The ML-estimated volume per atom of LaLiTeSe is generally given as 28 Å³.
The ML-estimated volume per atom of Ba$_2$Ge$_4$Pt$_5$ is generally given as 20 Å³.
The ML-estimated volume per atom of K$_{18}$GeP$_2$C$_6$F$_4$ is generally given as 26 Å³.
The ML-estimated volume per atom of Al$_4$IrEuB$_2$ (No. 123) is generally given as 15.1 Å³.
The ML-estimated volume per atom of Ce2H8Se3O16 (P21/c) is generally given as 11.6 Å³.
The ML-estimated volume per atom of Tl$_{0.9}$Cu$_{0.1}$FeTe$_2$ is generally given as 28 Å³.
The ML-estimated volume per atom of H$_2$Ca$_2$Ge$_2$S$_7$ is generally given as 23 Å³.
The ML-estimated volume per atom of In$_2$Sr$_3$P$_4$ is generally given as 27 Å³.
The ML-estimated volume per atom of O$_2$FeCuC$_6$N$_6$ (No. 225) is generally given as 17.4 Å³.